Estimates for ideal, clean interfaces

## GeS(100) covered by TlF3(010)
ML-r2SCAN+rVV10 results
ideal work of separation: 0.6 J/m^2

## PbBrF(001) covered by Cu3Sn(001)
ML-r2SCAN+rVV10 results
remark: this method failed a lab check: work of separation
ideal work of separation: 0.3 J/m^2

## I41md NbP(101) on Pm-3m Ti3InN(110)
ML-r2SCAN+rVV10 results
ideal work of separation: 4.4 J/m^2

## Pd(111) covered by ZrTe2(0001)
ML-r2SCAN+rVV10 results
ideal work of separation: 1.5 J/m^2

## ZnF2(100) covered by ZrRu(111)
ML-r2SCAN+rVV10 results
remark: this method failed a lab check: work of separation
ideal work of separation: 2 J/m^2

## Ni3Sn4(001) covered by ScNi2(111)
ML-r2SCAN+rVV10 results
ideal work of separation: 3 J/m^2

## CaF2(110) covered by KHoS2(0001)
ML-r2SCAN+rVV10 results
ideal work of separation: 0.3 J/m^2

## Pt2Si(101) covered by TiN(100)
ML-r2SCAN+rVV10 results
ideal work of separation: 1.8 J/m^2

## AlGaN2(100) [wurtzite (11-20)] covered by HoRh(100)
ML-r2SCAN+rVV10 results
remark: this method failed a lab check: work of separation
ideal work of separation: 2.8 J/m^2

## Pm-3m LaAlO3(110) on Pnma NdGaO3(100)
ML-r2SCAN+rVV10 results
ideal work of separation: 3.4 J/m^2

## Pmna PdP2O6(210) on R-3 BiI3(01-12)
ML-r2SCAN+rVV10 results
ideal work of separation: 1 J/m^2

## B6As(10-11) covered by ScB2(10-11)
ML-r2SCAN+rVV10 results
remark: this method failed a lab check: work of separation
ideal work of separation: 2.3 J/m^2